Ca2Al5As7Se11 (Cm) (temperature: 300) was studied in ML-r²SCAN+rVV10, where its mean κ_lat at 300 K with no phonon–isotope scattering (r2SCAN phonon BTE) equals 2.09 W/(m·K).

The (33-1) surface of AgZnGaS3 (Cc) (from the bulk band edges) was studied in ML-HSE06 hybrid DFT, where its ionization energy equals 6.50 eV.

Within ML-r²SCAN+rVV10, Ga (010) on a NbSi2 (11−21) substrate (remark: this method failed a lab check) is found to have a separation work of 2.21 J/m2.

Ru3Ga9In2AlLa2 (P4/mmm, No. 123) was studied in ML-r2SCAN meta-GGA, where its B0 equals 97 GPa.

The (101) surface of C16H18FNO2 (C2) was studied in ML-r2SCAN meta-GGA, where its ionization energy equals 5.62 eV.

Within ML-r²SCAN+U, NbMnO5P (P21/c, No. 14) (300 K) is found to have a κL (isotopically pure) of 3.9 W/(m·K).

Within ML-r²SCAN+rVV10 on a learned potential's paths, interstitial Li (Li(i)) diffusion in MgLiNaAt4 (Imma, No. 74) (ion charge: 1, path: the easiest) is found to have a migration barrier of 0.13 eV.

the Sn (101)/single-layer PtTe2 contact was studied in ML-r²SCAN+rVV10, where its Wad (unrelaxed) equals 0.53 J/m2.

Within ML-r2SCAN meta-GGA, TiGdGe2 (titanium gadolinium germanide) (Amm2, No. 38) is found to have a B0 of 102 GPa.

amorphous 55HfO2-37ZrO2-8SrO (mol%) was studied in ML-r²SCAN with HSE06's shift (remark: a learned potential made the glass; this method failed a lab check), where its predicted optical gap E_opt from Tauc extrapolation equals 5.28 eV.

Within ML-r²SCAN+rVV10, Ta4ClO8F3 (Pccm, No. 49) (300 K) is found to have a κL (isotopically pure) of 5.3 W/(m·K).

Within ML-r2SCAN meta-GGA, a (31-1)-oriented surface of Ba2PtBi2 intermetallic (C2/m, No. 12) is found to have a specific surface energy of 0.43 J/m2.

Within ML-r2SCAN meta-GGA, a NbNi3/H-terminated diamond (110) Schottky junction is found to have a γ_int of 1.40 J/m2.

Within ML-HSE06 hybrid DFT, Cs3PdNb4(VO4)8 (P1) is found to have a ΔHf of -2.45 eV/atom.

Ba5Ca7Fe5Co4 (I4/mmm) was studied in ML-r2SCAN meta-GGA, where its plasma frequency equals 1.45 eV.

amorphous 54.1ZrO2-37.8TeO2-8.1La2O3 (mol%) was studied in ML-r²SCAN+rVV10 (remark: a learned potential made the glass), where its formation energy equals -2.76 eV/atom.

Within an ML model of the study of a defect (r²SCAN+rVV10, against HSE06's band edges), interstitial Na in Al2Se5 (aluminum selenide) (Cm, No. 8) (remark: further charges may be stable) is found to have a defect formation enthalpy at mid-gap EF under the growth conditions most favourable to the defect of 0.85 eV.

Within ML-r²SCAN+rVV10, Ca4Sc3Ag3Ge3Se13 (P21/m) is found to have a B0 of 59 GPa.

A (001)-oriented surface of InAl2BiSb2 (indium aluminum bismuth antimonide) (P-4m2, No. 115) (from the bulk band edges) was studied in ML-HSE06 hybrid DFT, where its ionization energy equals 4.58 eV.

SrBa3P6S4 (R-3m, No. 166) was studied in ML-r2SCAN meta-GGA, where its predicted energy gap equals 1.40 eV.

a-Ge15Sb33Se19S33 was studied in ML-r²SCAN with HSE06's shift (remark: a learned potential made the glass; this method failed a lab check), where its predicted optical gap E_opt from Tauc extrapolation equals 1.09 eV.

Within ML-r2SCAN meta-GGA, Nb3FeCu4Ag6 intermetallic (P-6m2, No. 187) is found to have a plasma frequency of 3.48 eV.

WIr on H-terminated diamond(001) was studied in ML-r2SCAN meta-GGA, where its γ_int equals 3.20 J/m2.

the Fd-3m PrMg2 (100)/P4/mmm BaNb4O6 (001) interface was studied in ML-r²SCAN+rVV10 (remark: this method failed a lab check), where its ideal work of separation (W_sep) equals 1.84 J/m2.